Estimates, from a fitted model

# ML-estimated bandgap [electron volts]; ML-estimated Young's modulus [GPa]; ML-estimated Debye temperature [K]; ML-estimated static dielectric constant; ML-estimated melting temperature T_m [K]
CaRu(BO3)2 1.77, 147, 539, 9.1, 1556
CdS₀.₉₇Se₀.₀₃ [F4̄3m] 2.36, 48.4, 214, 8.8, 1609
Ga2Se0.07Te2.93 1.11, 43.4, 195, 13.6, 1061
CaMnRuO₆ 0.70, 121, 428, 17.5, 1422
Nd₃Mo₀.₁W₀.₉Br₃O₆ [P6₃/m] 3.17, 107, 296, 17.8, 1624
O₀.₅₇P₀.₄₃ 5.92, 30.5, 303, 4.62, 531
Ir0.5P1.5S3 2.29, 47.0, 230, 8.9, 867
Zn₂GaGeN 0.96, 111, 326, 23.6, 893